Machine-learning estimates, not calculations

At the ML-r2SCAN+rVV10 level, Fd-3m YNi2(111) on Pm-3m YZn(111) shows a work of separation of 3.34 J/m².
According to ML-r2SCAN+rVV10, a LiPd(0001)/Cu₂O(110) junction (remark: this method failed a lab check: work of separation) has a work of separation of 2.02 J/m².